Surrogate-model predictions

[ML-predicted HSE06] BN (F-43m), P on N's site next to Y on B's site: binding energy (positive if they attract) (P_N(0) + Y_B(+1) → P_N–Y_B(+1)) = 0.53 eV
[estimated HSE06] alpha-quartz GeO2 (P3121), Ti on Ge's site next to a vacancy of Ge (remark: shallow levels aren't counted): transition level above valence band (-1/-2) = 3.87 eV
[ML-HSE06] GaAs (gallium arsenide), Ga–Li complex (Gaᵢ–Liᵢ): binding energy (positive if they attract) (Fermi level at mid-gap) = -0.07 eV
[ML-HSE06] 3C-SiC (#216), W interstitial migration, q = 0: migration barrier = 2.25 eV
[ML-predicted HSE06] Si, Cd–P complex (Cd_Si–P_Si) (remark: shallow levels aren't counted): transition level above valence band (0/-1) = 0.51 eV
[surrogate HSE06] ceria (CeO2) (Fm-3m), P on O's site next to Re on Ce's site: binding energy (positive if they attract) (P_O(-1) + Re_Ce(0) → P_O–Re_Ce(-1)) = 1.4 eV
[ML-predicted HSE06] wurtzite AlN (P63mc), Na on Al's site next to a vacancy of Al: binding energy (positive if they attract) (Na_Al(-2) + v_Al(0) → Na_Al–v_Al(-2)) = 0.48 eV
[estimated HSE06] GaSb (F-43m), Sc migration by the vacancy mechanism, zinc-blende, on Ga's site, paired with a vacancy of Ga, charge -1: migration barrier = 1.82 eV
[ML-predicted r²SCAN] WC-type TaN (#187), V_N-mediated Te_N diffusion: migration barrier = 5.29 eV
[estimated HSE06] monoclinic ZrO₂, As–Ba complex (As_O–Ba_Zr) (remark: shallow levels aren't counted): transition level above valence band (+3/+1) = 2.38 eV
[ML-predicted HSE06] rhombohedral LaAlO3 (R-3c), P on Al's site next to Se on O's site (remark: shallow levels aren't counted): transition level above valence band (+6/+4) = 0.31 eV
[ML-predicted HSE06] InGaZnO₄ (indium gallium zinc oxide) (#10), Ge–W complex (Ge_In–W_In), ordered alloy phase: binding energy (positive if they attract) (Ge_In(+1) + W_In(+1) → Ge_In–W_In(+2)) = -0.32 eV
[ML-r²SCAN] hexagonal La₂O₃ (#164), V_La-mediated Li_La diffusion, q = -5: migration barrier = 1.16 eV
[surrogate HSE06] baddeleyite-type HfO₂, Be–Sn complex (Be_Hf–Sn_Hf) (remark: shallow levels aren't counted): transition level below conduction band (-2/-4) = 0.95 eV
[ML-HSE06] β-Ga2O3 (C2/m), Sr on Ga's site next to interstitial H (remark: shallow levels aren't counted): transition level below conduction band (+1/0) = 3.57 eV
[estimated HSE06] ZnTe (zinc telluride), Hf–Sr complex (Hf_Zn–Sr_Zn): binding energy (positive if they attract) (between neutral defects) = 0.1 eV